{"compound": "magnesium scandium oxide (MgSc2O4)", "space_group": "P4122", "method": "ML-r2SCAN+U", "electronic permittivity": 3.73}
{"compound": "La-Mn-Ni compound La2MnNi9", "space_group": "P4/mmm", "method": "ML-r2SCAN", "shear modulus [GPa]": 49}
{"compound": "CaSeO4", "space_group": "I41/amd", "method": "ML-HSE06", "static dielectric constant": 7.2}
{"compound": "ordered CuPSe1.5S0.5", "space_group": "C2", "system": "T = 300 K", "method": "ML-r2SCAN", "isotopically pure lattice thermal conductivity [W/(m K)]": 3.3}
{"compound": "ruthenium boride (RuB4)", "space_group": "Cmcm", "system": "(0 1 0)-oriented surface", "method": "ML-r2SCAN", "work function [eV]": 5.09}
{"compound": "Zn2Ti4O9F2", "space_group": "C2/m", "system": "point defect Pa_Ti", "method": "ML-HSE06", "remark": "further charges may be stable", "transition level above valence band (0/-1) [eV]": 4.41}
{"compound": "TaO2", "space_group": "P42/mnm", "system": "neutral Ta vacancy, Ta-rich", "method": "ML-r2SCAN", "formation energy [eV]": 0.45}
{"compound": "osmium copper silicide (Os3Cu9Si4)", "space_group": "Amm2", "system": "(1 2 4)-oriented surface", "method": "ML-r2SCAN", "surface energy [J/m2]": 1.72}
{"compound": "BaGeWO6", "space_group": "P312", "method": "ML-r2SCAN", "mean lattice thermal conductivity with one isotope of each element at 300 K by the Boltzmann equation in r2SCAN [W/(m K)]": 3.5}
{"compound": "Ir", "space_group": "Fm-3m", "system": "dilute Bi solute", "method": "ML-r2SCAN", "heat of solution from its element [eV]": 2.98}
{"compound": "amorphous Si77Sc23 oxide", "method": "ML-r2SCAN", "remark": "a learned potential made the glass", "formation energy [eV/atom]": -3.06}
{"compound": "KHf2(AsO4)3", "space_group": "R-3c", "method": "ML-r2SCAN", "formation energy [eV/atom]": -2.31}